Surrogate-model predictions

3C-SiC, +1 state of Na on C moving with a neighbouring V_C | ML-estimated HSE06 | migration barrier 5.48 eV
o-HfO2 in Pca21, substitutional C on the O site and one Mo atom in place of a host Hf atom side by side | surrogate HSE06 (remark: shallow levels aren't counted) | ε(+8/+6) − E_V 1.53 eV